# Learned estimates of DFT results for possibly hypothetical materials (not first-principles results)

[ML-r2SCAN+rVV10] GaN5O14 (C2, monoclinic): CBM effective mass = 15.1 m0
[ML-r2SCAN+rVV10] (N2H5)2(C6O4Br2) (P21/c): CBM effective mass = 4.1 m0
[ML-r2SCAN+rVV10] C34H35N3O2 (P1, triclinic): CBM effective mass = 9.0 m0
[ML-r2SCAN+rVV10] RuHg3O2F6 (P-3m1, trigonal): CBM effective mass = 3.1 m0
[ML-DFT (r2SCAN)] Zn3BeGe6O16 (P2/c, monoclinic): CBM effective mass = 0.33 m0
[ML-HSE06 with spin–orbit coupling] ordered BaTe0.2Se0.8 (C2/m, monoclinic): CBM effective mass = 0.41 m0
[ML-HSE06 with spin-orbit coupling where it matters, over all directions] TaRb3O4 (I-42m, tetragonal), carriers: electrons: CBM effective mass = 0.53 m0
[ML-r2SCAN+rVV10] MgGe4Te5 (R-3m, rhombohedral): CBM effective mass = 0.206 m0
[ML-r2SCAN+rVV10] InRbI6 (P-1, triclinic): CBM effective mass = 1.28 m0
[ML-DFT (r2SCAN)] InAcN2 (Pnma, orthorhombic): CBM effective mass = 0.190 m0
[ML-r2SCAN+rVV10] C10H20Cl2Si (P-1): CBM effective mass = 2.54 m0
[ML-r2SCAN+U] FeMg3Si4O12 (Pm, monoclinic): CBM effective mass = 2.03 m0
[ML-r2SCAN+rVV10] C4H10TeNO (P2_1/c, monoclinic): CBM effective mass = 2.20 m0
[ML-DFT (r2SCAN)] Zr2O3(TeO3) (P21): CBM effective mass = 1.96 m0
[ML-DFT (r2SCAN)] Rh2Sc4O9 (P-3c1, trigonal): CBM effective mass = 3.7 m0
[ML-r2SCAN+rVV10] TlSbP2S6 (P2_1, monoclinic): CBM effective mass = 1.48 m0